In place of calculations or measurements, all entries below give a machine-learned model's estimate of what the named method would yield. Some random noise has been added.

In ML-HSE06, the trap binding energy (last interstitial only, all species neutral, positive if trapped) associated with the complex formed when interstitial S joins a vacant site bordered by three Se in substitutional positions in diamond cubic silicon (#227) is 2.2 eV.
Evaluating the binding energy (positive if they attract) (between neutral defects) for indium replacing germanium neighboring hydrogen replacing germanium in zinc-blende SiGe (#216, chemically ordered alloy) with ML-HSE06 gives about 1.2 eV.
According to ML-HSE06, the binding energy of the complex for neutral pair from neutral constituents (energy released on pairing) for Ba on Ge's site next to Ga on Si's site in zinc-blende SiGe (F-43m, an ordered alloy) equals 0.8 eV.
In the case of the (Ba(Si)–Ptᵢ) defect complex in diamond cubic silicon, the pair binding energy (neutral defects, positive = bound) from ML-HSE06 is about 2.9 eV.
As for the C_i–Cl_i center in α-germanium, the binding energy (energy cost of separating the pair) for neutral defects with ML-HSE06 comes out at about 1.0 eV.
Q: What is the ML-HSE06 attachment energy (one extra neutral interstitial joining a neutral cluster, positive if bound) for an interstitial Ti atom added to a complex of one vacancy and one P on adjoining lattice sites in diamond-cubic Ge (Fd-3m)? A: about 3.4 eV.
